Machine-learning estimates for possibly hypothetical materials.

[ML-r²SCAN] CsAgHfTe3 (P-1, triclinic): bulk modulus = 21 GPa
[ML-r²SCAN] CuLu2(P2O7)2 (P21/c, monoclinic): mean electron mass = 29 m_e
[ML-r²SCAN] Sc2Be5Ga2NiTe6S6 (P1, triclinic): static permittivity = 11
[ML-r²SCAN] K4Ga10O15(OH)4 (C2/c, monoclinic): hole mass = 14 m_e